Q: What does ML-r2SCAN+rVV10 with HSE06 band edges give for the Au(100)–1L-Bi₂Se₃ interface (remark: this method failed a lab check)?
A: The n-type Schottky barrier is -0.71 eV.

Task: estimate the ML-r2SCAN meta-GGA result for amorphous Si32In32Zn26Hf10 oxide (remark: a learned potential made the glass).
Answer: dielectric constant κ (static) 11.3

Q: What does ML-r2SCAN+rVV10 give for YPt₄Cd₈ in #139?
A: The bulk modulus B0 is 114 GPa.

Q: What does ML-r2SCAN+rVV10 with HSE06 band edges give for CuInSe₂(110) (I-42d) with a TiS₂(0001) (P-3m1) overlayer?
A: The valence band offset of the film with respect to the substrate is 0.11 eV.

Task: estimate the ML-r2SCAN meta-GGA result for the (100) surface of MgHf2N3 in C2/m.
Answer: vacuum work function 1.92 eV

Q: What does ML-r2SCAN meta-GGA give for BaMg4Cu in Pmma?
A: The shear modulus μ is 17.4 GPa.

Task: estimate the ML-r2SCAN+rVV10 result for Pt(111) (Fm-3m) deposited on PtP₂(100) (Pa-3) (remark: this method failed a lab check).
Answer: interfacial work of separation 3.55 J/m²

Q: What does ML-r2SCAN meta-GGA give for Sr₅Sn₅Ge₆Bi₄Ru₁₀ in #99?
A: The predicted electronic band gap is 0.00 eV.